ML estimates for possibly hypothetical materials (not first-principles results)

[ML-r2SCAN meta-GGA] hexagonal Y3CoGa3Ge2 (#189) (remark: without LO-TO splitting): maximum zone-center phonon frequency (no LO-TO splitting) = 260 cm^-1
[ML-HSE06 hybrid DFT] orthorhombic Sc4PdSn3 (#25): estimated VBM–CBM gap = 0.00 eV